Machine-learning estimates, not calculations

Task: estimate the ML-predicted HSE06 result for the C_O-F_i complex in Hf0.5Zr0.5O2 in hafnia's polar orthorhombic form, with Hf and Zr in alternate (001) planes (remark: shallow levels aren't counted).
Answer: position of the +1/0 level above the VBM 3.29 eV

Q: What does estimated HSE06 give for Lu in place of one Hf atom paired with Sc replacing a Hf atom in polar orthorhombic HfO2 (remark: shallow levels aren't counted)?
A: The +1/0 ionization level above the VBM is 0.53 eV.